Machine-learning estimates, not calculations

Crystal & Theory & Remark & Work of separation (WoS) [J/m^2] \\
\hline
P63/mmc Mo2GaC(10-12) on P-421m AgYTe2(100) & ML-estimated r2SCAN+rVV10 & this method failed a lab check: work of separation & 1.1 \\
P6/mmm SrPd5(0001) on Pm-3m Pd3Sn(111) & ML-estimated r2SCAN+rVV10 & - & 3.2 \\